Machine-learning estimates, not calculations

- wurtzite AlN [P63mc], As_N-Be_Al pair: ML-estimated HSE06 (remark: shallow levels aren't counted) ε(+3/+2) above the valence band maximum 0.64 eV
- monoclinic HfO2, first-neighbour pair formed by the Ta-on-Hf substitution and Mo at a site normally held by Hf: ML-predicted HSE06 (remark: shallow levels aren't counted) 0/-1 level, VBM-referenced 4.65 eV
- monoclinic ZrO2, F_i-N_i complex: estimated HSE06 (remark: shallow levels aren't counted) E(+1/0) − E_VBM 2.22 eV
- diamond cubic Si [Fd-3m], 1NN complex of the Co interstitial with C at a site normally held by Si: ML-estimated HSE06 (remark: shallow levels aren't counted) transition level for +1/0 relative to the VBM 0.9 eV
- cubic diamond (C), interstitial N atom as a nearest neighbour of P on the C sublattice: ML-HSE06 (remark: shallow levels aren't counted) transition level above valence band (0/-1) 5.1 eV
- beta-Ga2O3, Ta at a site normally held by Ga next to Si substituting for Ga: estimated HSE06 (remark: shallow levels aren't counted) thermodynamic +2/+1 level above the valence band 3.55 eV
- InGaZnO4 [P2/m], Ca_In-Ge_In complex, an ordered alloy: ML-predicted HSE06 (remark: shallow levels aren't counted) E(+1/0) − E_VBM 0.24 eV
- θ-Al2O3 [C2/m], extra H atom between lattice sites in the first coordination shell of the Nb-on-Al substitution: surrogate HSE06 (remark: shallow levels aren't counted) transition level above valence band (0/-1) 5.38 eV